Formula & Space group & Method & Imaginary part of the dielectric constant due to interband transitions at 1 eV \\
\hline
Cu$_4$TiY$_2$P$_3$ & No. 13 & ML-r²SCAN & 21.5 \\
Cu$_3$Rh$_2$Zr & No. 11 & ML-r²SCAN & 37.0 \\
ordered Mg$_{0.5}$Zn$_{0.5}$TiGa & No. 14 & ML-r²SCAN & 33.3 \\
Ge3Pt & I4/mmm & ML-r²SCAN & 42.6 \\